yttrium oxyorthogermanate (10-1)/tin selenide (010) (Cmcm) interface, coincidence cell 2; ML-r2SCAN+rVV10 (remark: this method failed a lab check); work of separation: 0.44 J m-2
P-6m2 TaN(11-20) on Im-3m Nb(100), fit 2; ML-r2SCAN+rVV10 (remark: this method failed a lab check); work of separation: 4.41 J m-2
Pa-3 PtP2(100) on Pm-3m BaSnO3(110); ML-r2SCAN+rVV10 (remark: this method failed a lab check); work of separation: 1.91 J m-2
lanthanum fluorosulfide (001)/potassium hexafluorosilicate (111) interface; ML-r2SCAN+rVV10 (remark: this method failed a lab check); work of separation: 0.21 J m-2
indium nitride (11-20)/RbErS2 (0001) interface; ML-r2SCAN+rVV10 (remark: this method failed a lab check); work of separation: 0.35 J m-2
hafnium disulfide (0001)/SrBiO3 (010) interface; ML-r2SCAN+rVV10 (remark: this method failed a lab check); work of separation: 0.45 J m-2
C2/c Cu6Sn5(100) on P21/c BaO2H2(10-1), fit 2; ML-r2SCAN+rVV10 (remark: this method failed a lab check); work of separation: 0.70 J m-2
Im-3m Li(100) on R-3 La4Ti3O12(10-14); ML-r2SCAN+rVV10 (remark: this method failed a lab check); work of separation: 1.32 J m-2
CaZnF4 (112)/Pd3Sn (111) interface; ML-r2SCAN+rVV10 (remark: this method failed a lab check); work of separation: 0.91 J m-2
hafnium triselenide (001)/dicopper tin trisulfide (010) interface; ML-r2SCAN+rVV10 (remark: this method failed a lab check); work of separation: 0.28 J m-2
lanthanum oxyfluoride (100)/gadolinium oxide (110) interface; ML-r2SCAN+rVV10 (remark: this method failed a lab check); work of separation: 2.01 J m-2
P63/mmc Zr(0001) on R-3m RbPrSe2(10-14), fit 2; ML-r2SCAN+rVV10 (remark: this method failed a lab check); work of separation: 1.22 J m-2